Crystal; Space group; Case; Theory; Tunnelling percent of conductivity
FeScTaO5; Cc; at 300 K; ML-r2SCAN+U; 10.7
monoclinic Lu3Bi3Mo2O12; #13; for T = 300 K; ML-DFT-r2SCAN; 20.3
orthorhombic HoMo2N3; #44; for T = 300 K; ML-DFT-r2SCAN; 0.7
tetragonal Al8FeCo7O24; #92; for T = 300 K; ML-r2SCAN+U; 2.8
orthorhombic SrZnTi2N4; #19; for T = 300 K; ML-DFT-r2SCAN; 10.1
Na4GeS4; P-421c; at 300 K; ML-DFT-r2SCAN; 24.9
monoclinic SiTeSe; #12; for T = 300 K; ML-r2SCAN+rVV10; 2.8
orthorhombic Ga2SnO4F2; #62; for T = 300 K; ML-DFT-r2SCAN; 8.0
orthorhombic CsSmGeSe4; #19; for T = 300 K; ML-r2SCAN+rVV10; 13.5
orthorhombic RbTaMoO6; #74; for T = 300 K; ML-r2SCAN+U; 35.1
orthorhombic Ho(SiO3)Cl; #62; for T = 300 K; ML-DFT-r2SCAN; 7.0
cubic Zn3BeS4; #215; for T = 300 K; ML-DFT-r2SCAN; 0.8
tetragonal Ba7Li6Ce3YAuSe19; #82; for T = 300 K; ML-r2SCAN+rVV10; 20.1
Cs3Rb2Te4MoWAu5; P-1; at 300 K; ML-DFT-r2SCAN; 25.8
orthorhombic NaMnO4 (sodium permanganate); #63; for T = 300 K; ML-DFT-r2SCAN; 21.0
In2As6W4O27; I4/m; at 300 K; ML-DFT-r2SCAN; 47.4
triclinic Rb2Ba4TaBi2Te4; #2; for T = 300 K; ML-r2SCAN+rVV10; 12.3
trigonal ZnCd4InCuTe6S; #164; for T = 300 K; ML-DFT-r2SCAN; 9.4
monoclinic MgCd2Si3Sb2P4; #4; for T = 300 K; ML-DFT-r2SCAN; 1.5
Ca2Ag2SiO5; Ama2; at 300 K; ML-DFT-r2SCAN; 31.7
Ra6TeSe2S3; C2/m; at 300 K; ML-r2SCAN+rVV10; 4.7
trigonal BaMg2Sb2; #164; for T = 300 K; ML-r2SCAN+rVV10; 0.6
Ca3C3Se; P-6m2; at 300 K; ML-DFT-r2SCAN; 17.3
monoclinic Pr2Y2CoNiO8; #11; for T = 300 K; ML-r2SCAN+U; 14.9
monoclinic SrTi2O5; #15; for T = 300 K; ML-r2SCAN+U; 30.0
triclinic Sr3ZrO5; #2; for T = 300 K; ML-r2SCAN+U; 16.4
C3H4LiCl7O; P-1; at 300 K; ML-r2SCAN+rVV10; 30.9
SrK(SO4)2; P-1; at 300 K; ML-DFT-r2SCAN; 35.3
cubic K2TiCl6 (potassium hexachlorotitanate); #225; for T = 300 K; ML-r2SCAN+rVV10; 28.4
triclinic PbGa2Se2S2; #1; for T = 300 K; ML-DFT-r2SCAN; 13.3
cubic Ba2CaIrO6; #225; for T = 300 K; ML-DFT-r2SCAN; 7.4
Ta4InAg3Se9F3; Cmm2; at 300 K; ML-DFT-r2SCAN; 18.5